Estimated by a model fitted to DFT

Ce(001) on PbWO4(001) (scheelite structure) was studied in estimated r2SCAN+rVV10 (remark: this method failed a lab check: a work of adhesion's change between two substrates), where its work of separation equals 1.76 J/m².

Within estimated r2SCAN+rVV10, Imma BaAg2(011) on Cmcm ScGe(111) is found to have a work of separation of 1.12 J/m².

Within estimated r2SCAN+rVV10, NbC(100)/Nb(110) is found to have a work of separation of 3.98 J/m².

V3B2(100)/Be(0001) was studied in estimated r2SCAN+rVV10, where its work of separation equals 4.47 J/m².

Within estimated r2SCAN+rVV10, VIr3(110)/MgCl2(0001) (remark: this method failed a lab check: work of separation) is found to have a work of separation of 0.39 J/m².

Within estimated r2SCAN+rVV10, HfMo2(110)/AuZn(110) is found to have a work of separation of 3.89 J/m².

ZnGeP2(101)/ScF3(110) was studied in estimated r2SCAN+rVV10, where its work of separation equals 0.53 J/m².

K2SnCl6(110)/VFeSb(110) was studied in estimated r2SCAN+rVV10, where its work of separation equals 1.55 J/m².